Task: estimate the ML-HSE result for orthorhombic CaY2ZrO6 [Fddd].
Answer: optical anisotropy Δn 0.03

Q: What does ML-r2SCAN and r2SCAN+rVV10 give for triclinic CdInGeCSe2 [P-1]?
A: The optical anisotropy Δn is 0.36.

Task: estimate the ML-r²SCAN result for triclinic Mg9Al6H4C8N20 [P-1].
Answer: optical anisotropy Δn 0.23

Q: What does ML-r2SCAN+U and HSE06 give for monoclinic Mo(PO4)F [C2/m]?
A: The optical anisotropy Δn is 0.21.

Q: What does ML-HSE give for KYP2O7 [Pm]?
A: The optical anisotropy Δn is 0.02.

Task: estimate the ML-r2SCAN, of the electrons alone, at long wavelengths result for orthorhombic Ba2In2Se5 [Ima2].
Answer: optical anisotropy Δn 0.10

Task: estimate the ML-r2SCAN and r2SCAN+rVV10 result for orthorhombic N6H6TlClO4 [Cmcm].
Answer: optical anisotropy Δn 0.13

Task: estimate the ML-r2SCANh, of the electrons alone, at long wavelengths result for CdAg2SiS4 [I-42d].
Answer: optical anisotropy Δn 0.05

Task: estimate the ML-r2SCAN+U and HSE06 result for trigonal Rb3Y4V4InBr24 [P-31c].
Answer: optical anisotropy Δn 0.04

Q: What does ML-r2SCAN and r2SCAN+rVV10 give for monoclinic Ba6Ca3In2Se12 [P21/m]?
A: The optical anisotropy Δn is 0.05.

Q: What does ML-r2SCAN+U and HSE06 give for monoclinic LiTe3Se3SO12 [Cc]?
A: The optical anisotropy Δn is 0.20.

Task: estimate the ML-r²SCAN result for BaTaPO6 [P312].
Answer: optical anisotropy Δn 0.18